# Neural-network predictions (not simulated directly)

[ML-r²SCAN+rVV10 shifted to the HSE06 gap] Bi2Sr2Ba (P-3m1, No. 164): lowest photon energy with direct absorption coefficient α_dir ≥ 1 μm⁻¹ = 1.65 eV
[ML-r²SCAN+U shifted to the HSE06 gap] AlMn3ZrSr5O13 (Amm2, No. 38): lowest photon energy with direct absorption coefficient α_dir ≥ 1 μm⁻¹ = 2.60 eV
[ML-r²SCAN shifted to the HSE06 gap] Cr2SrSe4 (Pmmn, No. 59): lowest photon energy with direct absorption coefficient α_dir ≥ 1 μm⁻¹ = 1.99 eV
[ML-r²SCAN+rVV10 shifted to the HSE06 gap] PbSe2Br2 (P-1): lowest photon energy with direct absorption coefficient α_dir ≥ 1 μm⁻¹ = 2.29 eV
[ML-r²SCAN shifted to the HSE06 gap] PbLi2SiO4 (I-42m, No. 121): lowest photon energy with direct absorption coefficient α_dir ≥ 1 μm⁻¹ = 4.58 eV
[ML-r²SCAN+U shifted to the HSE06 gap] K7Cr2Mo2PO18 (P-1): lowest photon energy with direct absorption coefficient α_dir ≥ 1 μm⁻¹ = 4.29 eV
[ML-r²SCAN shifted to the HSE06 gap] ZrNa2Cs4Ge4O13 (P4nc, No. 104): lowest photon energy with direct absorption coefficient α_dir ≥ 1 μm⁻¹ = 5.71 eV
[ML-r²SCAN shifted to the HSE06 gap with spin–orbit coupling] PbMgYNa3K4Cl14 (P-4m2, No. 115): lowest photon energy with direct absorption coefficient α_dir ≥ 1 μm⁻¹ = 4.58 eV
[ML-r²SCAN+rVV10 shifted to the HSE06 gap] Sr6Ge2NF (Fm-3m, No. 225): lowest photon energy with direct absorption coefficient α_dir ≥ 1 μm⁻¹ = 0.43 eV
[ML-r²SCAN+rVV10 shifted to the HSE06 gap] Sb14Te13S8 (R-3, No. 148): lowest photon energy with direct absorption coefficient α_dir ≥ 1 μm⁻¹ = 1.01 eV
[ML-r²SCAN shifted to the HSE06 gap] ScPdZnF7 (P1, No. 1): lowest photon energy with direct absorption coefficient α_dir ≥ 1 μm⁻¹ = 3.97 eV
[ML-r²SCAN+rVV10 shifted to the HSE06 gap] Ta3SI7Br6Cl3 (P3m1, No. 156): lowest photon energy with direct absorption coefficient α_dir ≥ 1 μm⁻¹ = 1.67 eV
[ML-r²SCAN shifted to the HSE06 gap] GaAlF6 (R-3, No. 148): lowest photon energy with direct absorption coefficient α_dir ≥ 1 μm⁻¹ = 9.17 eV
[ML-r²SCAN+rVV10 shifted to the HSE06 gap] KCsGeS3 (C2/m, No. 12): lowest photon energy with direct absorption coefficient α_dir ≥ 1 μm⁻¹ = 3.72 eV
[ML-r²SCAN+U+rVV10 shifted to the HSE06 gap] Mn3HfK3Br6Cl7 (Pbcn, No. 60): lowest photon energy with direct absorption coefficient α_dir ≥ 1 μm⁻¹ = 4.52 eV
[ML-r²SCAN+rVV10 shifted to the HSE06 gap] C4H8F2O6Pb2Te2 (P-1, No. 2): lowest photon energy with direct absorption coefficient α_dir ≥ 1 μm⁻¹ = 4.93 eV
[ML-r²SCAN shifted to the HSE06 gap] Hg3B2O6 (P-1, No. 2): lowest photon energy with direct absorption coefficient α_dir ≥ 1 μm⁻¹ = 3.74 eV
[ML-r²SCAN shifted to the HSE06 gap with spin–orbit coupling] PbGeP2O8 (C2/c, No. 15): lowest photon energy with direct absorption coefficient α_dir ≥ 1 μm⁻¹ = 5.69 eV
[ML-r²SCAN shifted to the HSE06 gap] TaTiRaNaO6 (F-43m, No. 216): lowest photon energy with direct absorption coefficient α_dir ≥ 1 μm⁻¹ = 3.65 eV
[ML-r²SCAN+U shifted to the HSE06 gap] Sr3CoOs2O9 (P-3m1): lowest photon energy with direct absorption coefficient α_dir ≥ 1 μm⁻¹ = 2.08 eV
[ML-r²SCAN shifted to the HSE06 gap] Cu3Sc2CsS5 (C2/c, No. 15): lowest photon energy with direct absorption coefficient α_dir ≥ 1 μm⁻¹ = 2.34 eV
[ML-r²SCAN+rVV10 shifted to the HSE06 gap] Sc2Te2Se (Fddd, No. 70): lowest photon energy with direct absorption coefficient α_dir ≥ 1 μm⁻¹ = 1.37 eV
[ML-r²SCAN+rVV10 shifted to the HSE06 gap] PtLiCsF6 (P312, No. 149): lowest photon energy with direct absorption coefficient α_dir ≥ 1 μm⁻¹ = 5.15 eV
[ML-r²SCAN shifted to the HSE06 gap] U2AcFr3O9 (P-3m1, No. 164): lowest photon energy with direct absorption coefficient α_dir ≥ 1 μm⁻¹ = 4.18 eV
[ML-r²SCAN+U shifted to the HSE06 gap] MnCo2F8 (C2/c, No. 15): lowest photon energy with direct absorption coefficient α_dir ≥ 1 μm⁻¹ = 2.18 eV
[ML-r²SCAN+rVV10 shifted to the HSE06 gap] AlInAs2Se8 (P222, No. 16): lowest photon energy with direct absorption coefficient α_dir ≥ 1 μm⁻¹ = 2.27 eV
[ML-r²SCAN+rVV10 shifted to the HSE06 gap] ScYRb2Te4 (P2/m, No. 10): lowest photon energy with direct absorption coefficient α_dir ≥ 1 μm⁻¹ = 2.29 eV
[ML-r²SCAN shifted to the HSE06 gap] Li2Ca3PuO6 (C2/m): lowest photon energy with direct absorption coefficient α_dir ≥ 1 μm⁻¹ = 3.62 eV
[ML-r²SCAN+rVV10 shifted to the HSE06 gap] La2SiO4I2 (P-1, No. 2): lowest photon energy with direct absorption coefficient α_dir ≥ 1 μm⁻¹ = 4.62 eV
[ML-r²SCAN shifted to the HSE06 gap] VTaDy2O8 (P-1, No. 2): lowest photon energy with direct absorption coefficient α_dir ≥ 1 μm⁻¹ = 4.24 eV
[ML-r²SCAN shifted to the HSE06 gap] AcBO3 (R-3c, No. 167): lowest photon energy with direct absorption coefficient α_dir ≥ 1 μm⁻¹ = 6.81 eV
[ML-r²SCAN shifted to the HSE06 gap] PuRa2PoO6 (Fm-3m, No. 225): lowest photon energy with direct absorption coefficient α_dir ≥ 1 μm⁻¹ = 3.10 eV